README: all listed values are machine-learned estimates of what the stated method would give and should not be cited as calculations or measurements. Some random noise has been added.

At the ML-predicted HSE06 level, the trapping energy (energy released when the neutral cluster binds one more neutral interstitial) for the defect in Si (Fd-3m) made by adding the Ta_i defect to the InV complex is 2.3 eV.
The predicted interstitial trapping energy for the Sc_i defect held at a vacancy with one B on neighbouring lattice sites in Si (Fd-3m) (remark: all defects neutral), using ML-predicted HSE06, is about 4.1 eV.
The short answer is that the ML-predicted HSE06 neutral-pair binding energy (positive when the pair is more stable than its separate neutral parts) for a single In atom replacing Si adjacent to the S interstitial in SiGe, ordered as zinc blende (the real alloy is random) is about 0.9 eV.
Modelling an extra Li atom between lattice sites paired with Br at a site normally held by Si at nearest-neighbour distance in SiGe with ML-predicted HSE06, one finds that the pair binding energy (neutral charge states, negative if unbound) is 1.1 eV.
ML-predicted HSE06 | SiGe containing a single Si vacancy and S on the Si sublattice as nearest neighbours | pair dissociation energy (energy needed to split the neutral pair into isolated neutral defects) | about 2.37 eV
Method: ML-predicted HSE06; property: sequential binding energy (energy with which the preformed neutral cluster holds one further neutral interstitial); structure: Zn at an interstitial site attached to a vacancy whose nearest neighbours include one Te in Si; value: about 4.6 eV.
The ML-predicted HSE06 prediction for the binding energy of the added interstitial of the F_i defect trapped by a monovacancy with four S substituted in its first shell in silicon (remark: all defects neutral) is 1.5 eV.
With ML-predicted HSE06, the capture energy (drop in energy on adding one neutral interstitial to the neutral cluster) for the Ni_i defect bound to the Be3V cluster in silicon is 1.81 eV.
Result for a vacancy with two Bi and one S on neighbouring lattice sites in germanium (remark: all defects neutral), ML-predicted HSE06 level, total cluster binding energy: about 5.68 eV.
Density functional theory with ML-predicted HSE06 puts the total binding energy (energy released on assembling the neutral cluster from isolated neutral defects) for the vacancy-dopant cluster SeMgV in silicon at about 5.2 eV.
The short answer is that the ML-predicted HSE06 neutral binding energy (referenced to the two isolated neutral defects, positive if pairing is favoured) for O occupying one Si site immediately neighbouring W at a site normally held by Si in Si (Fd-3m) is 2.3 eV.
The table lists the ML-predicted HSE06 binding energy (neutral pair relative to its separate neutral parts, positive if bound) for germanium with a single Nb interstitial sitting right next to Sn occupying one Ge site as about 0.61 eV.
The value we adopt for the ML-predicted HSE06 binding energy of Ba on the Si sublattice as a nearest neighbour of Li substituting for Ge in SiGe, ordered as zinc blende (the real alloy is random) (remark: all defects neutral) is about 3.1 eV.
Result for the nearest-neighbour pair of substitutional Se on the Ge site and one Ta atom in place of a host Si atom in SiGe, ordered as zinc blende (the real alloy is random), ML-predicted HSE06 level, neutral binding energy (referenced to the two isolated neutral defects, positive if pairing is favoured): about 1.41 eV.
